Estimated by a model fitted to DFT

crystal & case & theory & binding energy (positive if they attract) (Al_C(+1) + Au_Si(-1) → Al_C–Au_Si(0)) [eV] \\
\hline
3C-SiC & Au occupying one Si site with a single Al atom replacing C as its nearest neighbour & ML-estimated HSE06 & 2.8 \\